Estimated by a model fitted to DFT

When the -1 state of vacancy-mediated Ti_Zn (V_Zn partner) in ZnSe in F-43m (zinc-blende) is calculated with ML-predicted HSE06, the rate-limiting migration barrier is 1.59 eV. We ran estimated HSE06 on interstitial Pd in charge state +1 in HfO2 in P21/c (monoclinic) and found that its migration barrier is 2.86 eV. We ran surrogate HSE06 on Ni(i) in charge state +4 in TiO2 in I41/amd (anatase) and found that its energy barrier for diffusion (excluding formation) is 1.23 eV. We ran ML-estimated r2SCAN on Ni interstitial in charge state +2 in GaAs (zinc-blende) and found that its migration enthalpy is 0.69 eV. When a vacancy of Si next to interstitial Na in 4H-SiC in P63mc is calculated with ML-estimated HSE06, the charge-neutral pair binding energy is 3.68 eV. When the C-on-Si substitution adjacent to the Fe interstitial in β-Si3N4 in P63/m is calculated with ML-predicted HSE06, the stabilization energy of the pair in C_Si(-2) + Fe_i(-1) → C_Si–Fe_i(-3) is 2.85 eV. We ran ML-HSE06 on a complex of substitutional K on the Zn sublattice and a F_i interstitial in zincite (ZnO) and found that its fixed-charge binding energy for K_Zn(+1) + F_i(0) → K_Zn–F_i(+1) is 1.18 eV. We ran estimated HSE06 on Mg substituting for Ga next to interstitial Be in zinc-blende GaP and found that its binding energy for E_F pinned at mid-gap is 1.12 eV. When F on N's site next to Sr on Ga's site in wurtzite GaN is calculated with ML-estimated HSE06, the stabilization energy of the pair in F_N(+2) + Sr_Ga(-1) → F_N–Sr_Ga(+1) is 1.99 eV. We ran surrogate HSE06 on the 1NN complex of the F-on-Si substitution with one Cl atom in place of a host Si atom in diamond cubic Si in Fd-3m (remark: shallow levels aren't counted) and found that its transition level above valence band (+1/0) is 0.76 eV. We ran ML-predicted HSE06 on the nearest-neighbour configuration of Na at a site normally held by La and a single Cl atom replacing O in A-type La2O3 and found that its charge-neutral pair binding energy is 4.69 eV. When Mo_int [+2] in fluorite CaF2 is calculated with ML-estimated r2SCAN, the rate-limiting migration barrier is 2 eV. When N substituting for S next to Sc on the Mo site in bulk 2H-MoS2 is calculated with ML-predicted HSE06, the neutral-state association energy is 0.59 eV. We ran surrogate HSE06 on Be on Ga's site next to Cu on Ga's site in β-Ga2O3 (remark: shallow levels aren't counted) and found that its +1/0 level, VBM-referenced is 0.7 eV. We ran ML-predicted HSE06 on one Bi atom in place of a host C atom next to Ti occupying one C site in diamond (C) and found that its binding energy of the complex formed via Bi_C(+1) + Ti_C(+1) → Bi_C–Ti_C(+2) is 1.17 eV. When the Sc_In-V_Ga pair in crystalline InGaZnO4, with Ga and Zn ordered in rows is calculated with ML-HSE06 (remark: shallow levels aren't counted), the transition level for +2/+1 relative to the VBM is 0.12 eV. When diffusing W interstitials carrying total charge 0 in ZnTe in F-43m (zinc-blende) is calculated with ML-estimated HSE06, the energy barrier for diffusion (excluding formation) is 1.2 eV. When a nearest-neighbor pair of Sc replacing a Ce atom and a Sc atom occupying a Ce site in ceria (CeO2) is calculated with ML-estimated HSE06 (remark: shallow levels aren't counted), the transition level below conduction band (0/-2) is 2.33 eV. When the Mg_Zr-P_Zr pair in Hf0.5Zr0.5O2 in hafnia's polar orthorhombic form, with Hf and Zr in alternate (001) planes is calculated with ML-estimated HSE06, the energy released by the reaction Mg_Zr(0) + P_Zr(+1) → Mg_Zr–P_Zr(+1) is 1.12 eV. We ran ML-predicted HSE06 on substitutional Fe on the Al sublattice next to an extra, interstitial O atom in corundum (Al2O3) (remark: shallow levels aren't counted) and found that its (-2/-3) level measured from the valence band maximum is 5.27 eV. When a complex of K in place of one Si atom and substitutional P on the Si sublattice in zircon (ZrSiO4) is calculated with estimated HSE06, the stabilization energy of the pair in K_Si(+1) + P_Si(+1) → K_Si–P_Si(+2) is 0.31 eV. When one Ni atom in place of a host Ge atom as a nearest neighbour of an interstitial Co atom in argutite (GeO2) is calculated with surrogate HSE06 (remark: shallow levels aren't counted), the ε(+1/0) referenced to the valence band edge is 1.51 eV. When interstitial N next to interstitial Ni in bixbyite In2O3 is calculated with surrogate HSE06, the binding energy (positive if they attract) (between neutral defects) is 1.37 eV. When interstitial iron paired with a nitrogen atom at an interstitial site in zinc-blende InP is calculated with ML-HSE06 (remark: shallow levels aren't counted), the transition level for +1/0 relative to the VBM is 0.94 eV.